Machine-learning estimates, not calculations

Ni(111)/Li(100) interface; ML-r2SCAN+rVV10; work of separation 2.39 J/m²
LaCuO3(11-20)/β-Co(110) interface; ML-r2SCAN+rVV10; work of separation 3.06 J/m²
TmIn3(111)/Tb(10-10) interface; ML-r2SCAN+rVV10; work of separation 2.28 J/m²
NdSe(100)/Ti3InN(100) interface; ML-r2SCAN+rVV10; work of separation 2.11 J/m²
Nb3B4(001)/Au(110) interface; ML-r2SCAN+rVV10; work of separation 3.57 J/m²
Th(100)/CsCuO(100) interface; ML-r2SCAN+rVV10 (remark: this method failed a lab check: work of separation); work of separation 1.15 J/m²
Ta2B(001)/LaPt2(110) interface; ML-r2SCAN+rVV10; work of separation 3.82 J/m²
ScGe(010)/TiO2(112) (I4_1/amd) interface; ML-r2SCAN+rVV10 (remark: this method failed a lab check: work of separation); work of separation 1.82 J/m²